Estimated by a model fitted to DFT

{"formula": "SrS(100) covered by CuMnAs(001)", "xc": "surrogate r2SCAN+rVV10", "remark": "this method failed a lab check: work of separation", "work of separation per unit area [J/m²]": 0.97}
{"formula": "Ag(111) deposited on SiC(101̄0) (4H type)", "xc": "surrogate r2SCAN+rVV10", "remark": "this method failed its lab check", "interface separation energy [J/m²]": 2.09}
{"formula": "Mg(101̄1) covered by DyH₂(111)", "xc": "surrogate r2SCAN+rVV10", "work of separation per unit area [J/m²]": 1.11}
{"formula": "CoAl(110) deposited on scheelite-structured LiYF₄(112)", "xc": "surrogate r2SCAN+rVV10", "remark": "this method failed a lab check: a work of adhesion's change between two substrates", "interface separation energy [J/m²]": 0.54}
{"formula": "TiAl(101) covered by Pd₃Sn(110)", "xc": "surrogate r2SCAN+rVV10", "work of separation per unit area [J/m²]": 3.7}
{"formula": "LiZnN(100) covered by CsPbF₃(100)", "xc": "surrogate r2SCAN+rVV10", "work of separation per unit area [J/m²]": 0.97}
{"formula": "V₃Si(100) covered by MgB₂(101̄1)", "xc": "surrogate r2SCAN+rVV10", "work of separation per unit area [J/m²]": 3.43}
{"formula": "BaNb₄O₆(001) covered by NiB(010)", "xc": "surrogate r2SCAN+rVV10", "work of separation per unit area [J/m²]": 1.97}
{"formula": "MoP(101̄0) covered by Zr₅Ge₃(101̄0)", "xc": "surrogate r2SCAN+rVV10", "work of separation per unit area [J/m²]": 3.89}
{"formula": "NbTe₂(201̄) covered by Sb(0001)", "xc": "surrogate r2SCAN+rVV10", "work of separation per unit area [J/m²]": 0.33}
{"formula": "β-W(100) covered by SrSn₂As₂(0001)", "xc": "surrogate r2SCAN+rVV10", "work of separation per unit area [J/m²]": 2.43}
{"formula": "Hf(101̄0) covered by TiAl(101)", "xc": "surrogate r2SCAN+rVV10", "work of separation per unit area [J/m²]": 3.7}
{"formula": "Pb(001) deposited on Mo-terminated A15-structured Mo₃Si(001)", "xc": "surrogate r2SCAN+rVV10", "remark": "this method has passed no lab check, and failed one on pairs that react", "interface separation energy [J/m²]": 1.98}
{"formula": "ZrB₂(101̄1) covered by CoSi(100)", "xc": "surrogate r2SCAN+rVV10", "work of separation per unit area [J/m²]": 3.35}
{"formula": "Im-3m Ra(110) on Pnnm Zr2Se(100)", "xc": "surrogate r2SCAN+rVV10", "work of separation per unit area [J/m²]": 1.03}
{"formula": "LaCuOSe(102) covered by NaLuS₂(101̄4)", "xc": "surrogate r2SCAN+rVV10", "work of separation per unit area [J/m²]": 1.04}
{"formula": "LiRhO₂(0001) covered by MoB₂(101̄4)", "xc": "surrogate r2SCAN+rVV10", "remark": "this method failed a lab check: work of separation", "work of separation per unit area [J/m²]": 0.84}
{"formula": "ThO₂(111) covered by CaCd₂As₂(0001)", "xc": "surrogate r2SCAN+rVV10", "work of separation per unit area [J/m²]": 0.53}
{"formula": "I4/mmm ZrAl3(101) on I4/m Ti5Se4(100)", "xc": "surrogate r2SCAN+rVV10", "work of separation per unit area [J/m²]": 1.28}
{"formula": "P63/mmc Cr2AlC(0001) on I41/a CaZnF4(112)", "xc": "surrogate r2SCAN+rVV10", "remark": "this method failed a lab check: work of separation", "work of separation per unit area [J/m²]": 1.59}
{"formula": "Fm-3m AgBr(100) on R-3c Al2O3(0001)", "xc": "surrogate r2SCAN+rVV10", "work of separation per unit area [J/m²]": 0.93}
{"formula": "Y(0001) on TiSi-ended Ti5Si3(10−11) (Mn5Si3 structure)", "xc": "surrogate r2SCAN+rVV10", "remark": "this method has passed no lab check, and failed one on pairs that react", "interface separation energy [J/m²]": 2.89}
{"formula": "PrOBr(001) covered by Ag(110)", "xc": "surrogate r2SCAN+rVV10", "remark": "this method failed a lab check: work of separation", "work of separation per unit area [J/m²]": 0.41}
{"formula": "Fm-3m YP(100) on Fm-3m InTe(100)", "xc": "surrogate r2SCAN+rVV10", "work of separation per unit area [J/m²]": 0.64}
{"formula": "InP(111)A covered by cubic CdS(111)A", "xc": "surrogate r2SCAN+rVV10", "work of separation per unit area [J/m²]": 1.02}
{"formula": "CsPbCl₃(100) covered by WN(101̄0)", "xc": "surrogate r2SCAN+rVV10", "remark": "this method failed a lab check: work of separation", "work of separation per unit area [J/m²]": 0.43}
{"formula": "Ti₂AlN(0001) covered by Nb₃Te₄(101̄0)", "xc": "surrogate r2SCAN+rVV10", "work of separation per unit area [J/m²]": 2.3}
{"formula": "Sr₂ZnN₂(001) covered by MgAl₂O₄(110)", "xc": "surrogate r2SCAN+rVV10", "work of separation per unit area [J/m²]": 1.33}
{"formula": "Im-3m Ta(110) on F-43m YPtSb(110)", "xc": "surrogate r2SCAN+rVV10", "remark": "this method failed a lab check: work of separation", "work of separation per unit area [J/m²]": 3.37}
{"formula": "SnF₃(100) covered by AgBr(100)", "xc": "surrogate r2SCAN+rVV10", "work of separation per unit area [J/m²]": 0.28}
{"formula": "V(100) covered by YB₄(110)", "xc": "surrogate r2SCAN+rVV10", "work of separation per unit area [J/m²]": 4.5}
{"formula": "ThP(100) covered by tetragonal YSi₂(001)", "xc": "surrogate r2SCAN+rVV10", "work of separation per unit area [J/m²]": 1.53}